Machine-learning estimates (not calculations)

Q: What does ML-r²SCAN+rVV10 give for amorphous Si22As18Te50S10 (at.%) (remark: a learned potential made the glass)?
A: The E is 17.2 GPa.